ML estimates for known or invented materials.

ML-DFT (r2SCAN) predicts that the MnS4Sc2 (100) surface in Cmc2_1 has an E_surf of 0.72 J/m2.

ML-DFT (r2SCAN) predicts that the (201) surface of Y4SiO8 in C2/m has an E_surf of 1.00 J/m2.

ML-DFT (r2SCAN) predicts that the La3Te6V2 (110) surface in I4/m has an E_surf of 0.49 J/m2.

ML-DFT (r2SCAN) gives the AuHfN (001) surface in I4/mmm an E_surf of 0.99 J/m2.

ML-DFT (r2SCAN) predicts that the B2CoHf (131) surface in Cmcm has an E_surf of 2.77 J/m2.

ML-DFT (r2SCAN) gives the AlCNTh3 (10-10) surface in P6_3mc an E_surf of 1.10 J/m2.

ML-DFT (r2SCAN) gives the Be2Te3Zn (001) surface in C2 an E_surf of 0.45 J/m2.

ML-DFT (r2SCAN) gives the AlCoSn6 (111) surface in P4/mmm an E_surf of 0.45 J/m2.